Within ML-r2SCAN with HSE06 band edges, Se vacancy in Cs8As2Se (Immm) (in the growth that favours it most) (remark: further charges may be stable) is found to have a formation energy (E<sub>F</sub> = E<sub>g</sub>/2) of 0.13 eV.
the In<sub>0.1875</sub>Ga<sub>0.8125</sub>As<sub>0.3125</sub>Sb<sub>0.6875</sub>/In<sub>0.25</sub>Al<sub>0.75</sub>As<sub>0.1875</sub>Sb<sub>0.8125</sub> interface on InAs(001) was studied in ML-HSE06 with spin–orbit coupling (remark: this method failed a lab check), where its valence band offset (In<sub>0.1875</sub>Ga<sub>0.8125</sub>As<sub>0.3125</sub>Sb<sub>0.6875</sub> relative to In<sub>0.25</sub>Al<sub>0.75</sub>As<sub>0.1875</sub>Sb<sub>0.8125</sub>) equals 0.26 eV.
the Ca-Sr-Cu compound CaSrCu<sub>4</sub> (Immm) was studied in ML-DFT (r2SCAN), where its plasma frequency ω<sub>p</sub> equals 5.14 eV.
The (110) facet of Ti-Ru-Rh-Zn compound TiRuRhZn (F-43m) was studied in ML-DFT (r2SCAN), where its work function φ equals 4.57 eV.
Within ML-r2SCAN+rVV10 with HSE06 band edges, NaH(100) (Fm-3m) covered by Fe<sub>3</sub>Si(111) (Fm-3m) (remark: this method failed a lab check) is found to have an n-type SBH of 1.18 eV.
Within ML-DFT (r2SCAN), the Ta-Nb-Mo compound Ta<sub>2</sub>Nb<sub>3</sub>Mo<sub>3</sub> (Immm) is found to have a plasma frequency ω<sub>p</sub> of 6.80 eV.
The (10-10) facet of Sc<sub>3</sub>Mg<sub>7</sub>N<sub>2</sub> (scandium magnesium nitride) (P6<sub>3</sub>/mmc) was studied in ML-RPBE, where its ΔE<sub>ads</sub>(OOH) at the RPBE level equals 1.77 eV.
MgGa<sub>2</sub> deposited on SiGe(110) was studied in ML-r2SCAN with HSE06 band edges (remark: this method failed a lab check), where its n-type SBH equals 0.76 eV.
Ca<sub>3</sub>Si<sub>4</sub>B<sub>6</sub>O<sub>20</sub> (R-3) was studied in ML-DFT (r2SCAN), where its electronic part of the relative permittivity (ε<sub>el</sub>) equals 2.82.
A neutral O vacancy in h-yttrium orthoferrite (P6<sub>3</sub>cm) (O-rich) was studied in ML-DFT (r2SCAN), where its E<sub>form</sub> equals 4.02 eV.
Within ML-DFT (r2SCAN), the (201) surface of Fe6Ni5Pd (Cmmm) is found to have a surface energy σ of 2.22 J m-2.
Within ML-r2SCAN with HSE06 band edges, a S vacancy in NiGa<sub>2</sub>TeS<sub>2</sub> (I-4m2) (optimal growth conditions for forming the defect) (remark: further charges may be stable) is found to have a formation energy (E<sub>F</sub> = E<sub>g</sub>/2) of 1.82 eV.